Output of a DFT surrogate for materials that may not exist.

With ML-DFT-HSE06, we obtain for ZnInPTe in Pc a predicted VBM–CBM gap of 1.67 eV.

Calculations on Cs3InSe3 in C2/m with ML-r²SCAN+rVV10 yield a heat of formation of -1.28 eV atom⁻¹.

With ML-DFT-r2SCAN, we obtain for GdTiTaO6 in P212121 a predicted VBM–CBM gap of 3.81 eV.

Calculations on amorphous Hf89Ni11 oxide with ML-DFT-r2SCAN (remark: a learned potential made the glass) yield a static dielectric constant ε_0 of 19.2.

With ML-DFT-r2SCAN, we obtain for warwickite-type MgInBO4(0 0 1) a specific surface energy of 1.26 J/m2.

Calculations on TlSr2BiO6(0 0 1) in C2/m with ML-DFT-r2SCAN yield a specific surface energy of 1.00 J/m2.

With ML-r²SCANh, we obtain for Mn2BeSiTe4 in I-4 (remark: without LO-TO splitting) a top zone-centre optical mode of 445 cm-1.

With ML-r²SCAN+rVV10, we obtain for a CuAu(101) coating on LaScO3(010) (remark: this method failed a lab check) a work of interfacial separation per unit area of 1.18 J/m2.

With ML-r²SCAN+rVV10 with HSE06 band edges, we obtain for ML SnS on a Pd(100) electrode (remark: this method failed a lab check) a Schottky barrier Φ_n of 0.84 eV.

With ML-DFT-HSE06, we obtain for V4CdHg4O20 in Pc a predicted VBM–CBM gap of 3.21 eV.

Calculations on a VGe2/4H-SiC(0001) Schottky junction with ML-DFT-r2SCAN yield an interface energy per unit area of 2.02 J/m2.

Calculations on Y2MnW2CO10 in P1 (absolute temperature 300 K) with ML-r²SCAN+U yield an isotopically pure κ_ph of 3.17 W/m-K.

With ML-DFT-HSE06, we obtain for CsReO2F4 in P-42_1m a predicted VBM–CBM gap of 5.13 eV.

Calculations on amorphous Se-Ga-As-Ge (26 at.% Ga, 19 at.% As and 5 at.% Ge, balance Se) with ML-r²SCAN+rVV10 (remark: a learned potential made the glass) yield a formation energy relative to the pure elements of -0.37 eV atom⁻¹.

With ML-r²SCAN+rVV10, we obtain for amorphous Ga13Sb3Te40Se44 (remark: a learned potential made the glass) a formation energy relative to the pure elements of -0.14 eV atom⁻¹.

Calculations on Gd2SiCl2 in P-3m1 with ML-DFT-HSE06 yield a predicted VBM–CBM gap of 0.40 eV.

Calculations on Ga3O3(SbO4) in P6_3mc with ML-DFT-r2SCAN yield an isotopically pure average lattice thermal conductivity at 300 K (r2SCAN, BTE) of 5.3 W/m-K.

Calculations on NH3SO3 in Pbca with ML-r²SCAN+rVV10 yield a predicted VBM–CBM gap of 6.47 eV.

With ML-r²SCAN+U, we obtain for TaNb7Ru8O24 in P-1 a predicted VBM–CBM gap of 0.07 eV.

Calculations on W(AsO3)(AsO4) in C2 with ML-r²SCAN+U and HSE06 yield an ε_inf of 3.56.

Calculations on Cu2Al2TeS3 in C2 with ML-r²SCANh (remark: without LO-TO splitting) yield a top zone-centre optical mode of 437 cm-1.

Calculations on ML BiOCl on a Ni(110) electrode with ML-r²SCAN+rVV10 yield a work of separation without relaxation of 0.79 J/m2.

With an ML model of the study of adsorption in HSE06+D4 (starting from r²SCAN's structures), we obtain for V3O2F5(0 0 1) in Immm a CO adsorption energy (HSE06+D4) of -0.59 eV.

Calculations on NdEr9Al2Pt2Sn7Ge3O42 in P-3m1 (temperature: 300) with ML-DFT-r2SCAN yield an isotopically pure average lattice thermal conductivity at 300 K (r2SCAN, BTE) of 3.8 W/m-K.

Calculations on RbZn(HSeO3)2I in P2/c with ML-DFT-r2SCAN (remark: without LO-TO splitting) yield a top zone-centre optical mode of 3282 cm-1.

With ML-DFT-r2SCAN, we obtain for CaAlGa2GeN5 in Cm (remark: without LO-TO splitting) a top zone-centre optical mode of 794 cm-1.

With ML-r²SCAN+rVV10, we obtain for Cs2GaVS4 in C2/c an effective mass of holes of 8.9 m_0.

Calculations on Hg0.25Cd0.5625Mg0.1875Te/CdS0.0625Te0.9375 on a (001) CdTe substrate with ML-HSE06 + SOC (remark: this method failed a lab check) yield a valence-band offset (Hg0.25Cd0.5625Mg0.1875Te minus CdS0.0625Te0.9375) of 0.03 eV.

With ML-DFT-r2SCAN, we obtain for the (010) surface of Rb2ScO in Cmcm a vacuum work function of 2.20 eV.

With ML-DFT-r2SCAN, we obtain for a neutral carbon vacancy in Hf9Zr3As4C2 in P-6 (C-rich) a formation energy E_f of 2.64 eV.

Calculations on Y2MgIrO6 in R3 with ML-DFT-r2SCAN yield an electron effective mass m* of 8.9 m_0.

Calculations on Ti4Ru5Sn in P4/mmm with ML-DFT-r2SCAN yield a free-carrier plasma frequency of 2.97 eV.